This document contains no calculations or measurements, only machine-learned estimates of what each named method would give. Some random noise has been added.

Surrogate r2SCAN | HfAl3 on Ge(110) with substitutional As at the interface (remark: an idealized interface) | segregation energy (dopant energy at the best interface site minus that inside the semiconductor) | about -1.29 eV
Checked the surrogate r2SCAN best-site segregation energy (interface minus semiconductor interior) for one Ta atom in an interstitial position at the interface of Ge(111) with an overlayer of ZrGe2 (remark: an idealized interface) and got about -3.0 eV.
Density functional theory with surrogate r2SCAN puts the segregation energy per dopant atom for a substitutional Te atom located at the Ge(111)/Sr boundary (remark: an idealized interface) at -1.5 eV.
Surrogate r2SCAN puts the minimum segregation energy (interface minus semiconductor interior, at the most favourable site) for Pd at an interstitial site at the boundary between Si(110) and a film of HfZn2 (remark: an idealized interface) at about -2.2 eV.
In the surrogate r2SCAN description of the B_i defect in the interfacial region of TiN (rock salt)/Si(001) (remark: an idealized interface), the interfacial segregation energy is -3.4 eV.
Here the bulk-to-interface transfer energy (dopant energy at the best interface site minus that in the semiconductor) for the N_Si substitutional defect at the junction of Mo3Si and Si(111) (remark: an idealized interface) is given by surrogate r2SCAN as -1.96 eV.
The table lists the surrogate r2SCAN bulk-to-interface transfer energy (dopant energy at the best interface site minus that in the semiconductor) for the Sc_i defect at the TiNi/SiGe(110) interface (remark: an idealized interface) as -3.0 eV.
For reference, the surrogate r2SCAN segregation energy (final minus initial energy as the dopant leaves the semiconductor interior for the best interface site) for In on the Si sublattice located at the Si(110)/In boundary (remark: an idealized interface) is -1.44 eV.
System: the C_Si substitutional defect placed at the La5Si3-on-SiGe(001) interface (remark: an idealized interface); functional: surrogate r2SCAN; segregation energy (energy change on moving the dopant from inside the semiconductor to its most stable interface site): about -1.26 eV.
According to surrogate r2SCAN, the bulk-to-interface transfer energy (dopant energy at the best interface site minus that in the semiconductor) for one Ag atom in an interstitial position at the Ca5Ge3/Si(110) interface (remark: an idealized interface) equals -2.8 eV.
Question: For one Ga atom in place of a host Si atom at an interface site in the V3Ge/Si(111) stack (remark: an idealized interface), what is the segregation energy per atom (most stable interface position minus a position inside the semiconductor) in surrogate r2SCAN? Answer: about -1.3 eV.
For Ga at a site normally held by Si sitting between the amorphous Al0.7Ca0.3O1.35 film and the SiGe3(001) surface (remark: an idealized interface; a learned potential made the glass), the segregation energy expected from surrogate r2SCAN is -0.2 eV.
Turning to Sn at a site normally held by Si at the buried interface of Lu3Si5-covered Si(111) (remark: an idealized interface), the surrogate r2SCAN interfacial dopant segregation energy amounts to -0.52 eV.
